# Approximate values from a learned model for real and hypothetical materials (not calculations)

| Compound | Symmetry | Functional | Result |
|---|---|---|---|
| Hf10TaNbN12 | Im-3m | ML-r2SCAN, quasi-harmonic to first order | mean linear thermal expansion at 300 K by r2SCAN 7.2 10⁻⁶/K |
| SrIn2SnSb4 | Cmmm | ML-r2SCAN+rVV10, quasi-harmonic to first order | mean linear thermal expansion at 300 K by r2SCAN 17.8 10⁻⁶/K |
| Ag4(SO4)Se | P2_13 | ML-r2SCAN | mean linear thermal expansion at 300 K 16.4 ppm/K |
| SrTa4O6 | P4/mmm | ML-r2SCAN | mean linear thermal expansion at 300 K 6.5 ppm/K |